Estimates, from a fitted model

# ML-estimated E_g [electronvolts]; ML-estimated θ_D [K]; ML-estimated incompressibility [GPa]
MgPbO₃: 2.64 410 139
Ag2S4W: 2.11 150 16.6
Cs₀.₈₅Rb₀.₁₅H: 4.15 140 8.7
Ge₀.₈₃Sn₀.₁₇S: 1.48 250 34.5
K₃Ti₃Te₁₁: 0.48 160 23.6
Sr3Dy2P4O16: 7.04 440 92
ScAgSe2: 1.35 220 61
Zr0.4Hf0.6Se2: 1.05 200 35.2
Al₀.₁₃Ga₀.₈₇Sb: 0.87 270 57
BeMg0.24Cd3.76Se5 (I-4): 2.25 210 59
Sr₄MgGa₂Si₂H₈: 1.49 420 44.5
Te₁.₄MoSe₀.₆ (P6₃/mmc, hexagonal): 1.11 220 44.4
Cs4Bi9Tl3Se17: 0.58 150 31.5
Y₄Si₂Ag₁₂SnSe₁₈: 1.40 180 50.0
LiAgTe: 1.31 190 40.3
Co₀.₉Ir₀.₁Sb₃: 0.24 300 99